These calculated values have been blurred a little, so none is exact

formula, space group, case, method, remark, result
alpha-SnO, P4/nmm, vacancy of Sn next to a vacancy of Sn, approximate HSE06 hybrid DFT, v_Sn–v_Sn(-4) may not be converged, E_bind for v_Sn^-2 + v_Sn^-2 → (v_Sn-v_Sn)^-4 (energy cost of separating the pair) -0.18 eV
β-Si3N4, -, complex formed by the O interstitial and N-site C, approximate HSE06 hybrid DFT, -, E_bind for C_N^0 + O_i^0 → (C_N-O_i)^0 (energy cost of separating the pair) 1.93 eV
Si-I, -, complex formed by the Cl interstitial and substitutional S, approximate HSE06 hybrid DFT, -, E_bind for neutral defects (energy cost of separating the pair) 1.93 eV
ferroelectric orthorhombic HfO2, -, complex formed by Hf-site Y and O-site C, approximate HSE06 hybrid DFT, the host may rearrange around C_O–Y_Hf(+5); C_O–Y_Hf(+5) may not be converged; the host may rearrange around C_O(+6); C_O(+6) may not be converged, E_bind for C_O^+6 + Y_Hf^-1 → (C_O-Y_Hf)^+5 (energy cost of separating the pair) 0.6 eV
wurtzite GaN, No. 186, complex formed by Ga-site B and N-site As, approximate HSE06 hybrid DFT, -, E_bind for E_F at the CBM (energy cost of separating the pair) 0.59 eV
ZB GaAs, -, complex formed by the H interstitial and As-site Si, approximate HSE06 hybrid DFT, -, E_bind for E_F at the VBM (energy cost of separating the pair) 1.56 eV
4H-SiC, -, complex formed by the O interstitial and Si-site Sc, approximate HSE06 hybrid DFT, -, E_bind for Sc_Si^0 + O_i^+1 → (Sc_Si-O_i)^+1 (energy cost of separating the pair) 1.48 eV
alpha-quartz SiO2, -, complex formed by the H interstitial and Si-site B, approximate HSE06 hybrid DFT, -, E_bind for B_Si^-1 + H_i^+1 → (B_Si-H_i)^0 (energy cost of separating the pair) 2.3 eV